Estimates, from a fitted model

ML-estimated band gap E_g [eV]
RuSe1.99O0.01 (Pa-3) = 0.87
Pr1.92La0.08SO2 = 4.17
CoNaRb2O3 = 1.37
K0.1Rb0.9GeCl3 = 3.86
IrHoCrO6 (No. 163) = 0.57
PdNCl = 1.56
Gd2O2.98S0.02 = 5.42
Na2Cd(SiSe3)2 = 2.69
RbMn3InO8 = 1.62
CsLa0.92Ce0.08CdTe3 = 1.98
Zn0.97Cd0.03Te = 2.24
Te0.31Se0.69 = 1.23
Cs2TeF6 (No. 225) = 5.05
BErAs2O8 (No. 141) = 5.45
Zn4CaSe4S = 2.79
CaH5C2N4 = 4.85